Crystal, Symmetry, Functional, Result
FrSb2O4, P4/mnc, ML-r2SCAN+rVV10, mh* 2.1 m₀
CsRb2Cd12As3P6, "C2/m, monoclinic", ML-r2SCAN+rVV10, mh* 0.5 m₀
C12H18F4O6, "P4_2/mmc, tetragonal", ML-r2SCAN+rVV10, mh* 9 m₀
LiLa4AuO8, Cmmm, ML-r2SCAN, mh* 3.1 m₀
KRb8Li7Mn8Se14S2, "P-1, triclinic", ML-r2SCAN, mh* 8 m₀
Sn6NbOF15, Cc, ML-r2SCAN, mh* 6 m₀
GaIrV2O8, "C2/m, monoclinic", ML-r2SCAN+U, mh* 2.3 m₀
Sc2GeW3Se14, "P1, triclinic", ML-r2SCAN+rVV10, mh* 1.7 m₀
MgCr2O(PO4)2, Ibam, ML-r2SCAN+U, mh* 7 m₀
RbCoF3 (rubidium cobalt fluoride), "P6_3/mmc, hexagonal", ML-r2SCAN, mh* 27 m₀
Tl2NbSeCl5, "I4mm, tetragonal", ML-r2SCAN+rVV10, mh* 1.1 m₀
BeP2O4, "R3, rhombohedral", "an ML model of a calculation of effective masses (r2SCAN on HSE06's structure, without spin-orbit coupling)", ⟨mh*⟩ 1.5 m₀
Al2BiTe6, "Cc, monoclinic", ML-r2SCAN+rVV10, mh* 1.4 m₀
CsCe2Br7, "Pnma, orthorhombic", ML-r2SCAN+U+rVV10, mh* 38 m₀
Lu2Co(SO4)2(TeO3)2, "P-1, triclinic", ML-r2SCAN+U, mh* 14 m₀
RaCa2H6, "Immm, orthorhombic", ML-r2SCAN, mh* 0.6 m₀
KRbNiP4Se5, "Imm2, orthorhombic", ML-r2SCAN+rVV10, mh* 2.2 m₀
Li2CaZrSi2O7F2, "P2_1/c, monoclinic", ML-r2SCAN, mh* 6 m₀
InH3 (indium trihydride), "Pnnm, orthorhombic", ML-r2SCAN, mh* 0.7 m₀
KLiZnP2O7, "P2_1/c, monoclinic", ML-r2SCAN, mh* 11 m₀
CsTaMoO6, "P312, trigonal", ML-r2SCAN, mh* 2.3 m₀
MgHfSe3, "Cmc2_1, orthorhombic", ML-r2SCAN, mh* 0.7 m₀
C19H16N2O2, "P-1, triclinic", ML-r2SCAN, mh* 10 m₀
Ca3Y2CuW2O13, "P1, triclinic", ML-r2SCAN, mh* 11 m₀
Li4(O2)F2, "P6_3/mmc, hexagonal", ML-r2SCAN, mh* 4 m₀
La2SiO4Se, "Pbcm, orthorhombic", ML-r2SCAN, mh* 1.1 m₀
SrLuBH2O5, "P-1, triclinic", ML-r2SCAN+rVV10, mh* 4 m₀
KScCr2O8, "R-3, rhombohedral", ML-r2SCAN, mh* 6 m₀
C10H10N8, Pm-3n, ML-r2SCAN+rVV10, mh* 6 m₀
Fr3KRb2H6, P-3m1, ML-r2SCAN+rVV10, mh* 0.8 m₀
Sc2Cu2O5, "Imm2, orthorhombic", ML-r2SCAN, mh* 3.1 m₀
Rb3VOF5, "I4mm, tetragonal", ML-r2SCAN+U, mh* 34 m₀